Predictions of a model fitted to DFT for real and hypothetical materials (not first-principles results):

crystal & space group & functional & remark & result \\
\hline
amorphous Ge53In8Se39 & - & ML-r2SCAN+rVV10 & a learned potential made the glass & density 5.10 g/cm^3 \\
glassy Al2O3-B2O3-MgO (24.5 mol% B2O3 and 11.3 mol% MgO, balance Al2O3) & - & ML-r2SCAN+rVV10 & a learned potential made the glass & formation energy per atom (E_form) -3.02 eV atom⁻¹ \\
Si9VO20 & P1 & ML-HSE06 hybrid DFT & - & clamped-ion dielectric permittivity ε(∞) 2.40 \\
FePd2Al3(10-14) surface & P-3m1 & an ML model of the study of adsorption in HSE06+D4 (starting from r2SCAN's structures) & - & E_ads(S) from HSE06+D4 -1.85 eV \\